compound; space group; functional; result
MnZn8Cu8Pt; P4/mmm; ML-r2SCAN; bulk modulus (K) 137 GPa
Pm-3m ZrRu(110) on Fm-3m TiN(100); -; ML-r2SCAN+rVV10; contact potential difference Φ(ZrRu) − Φ(TiN) 1.49 eV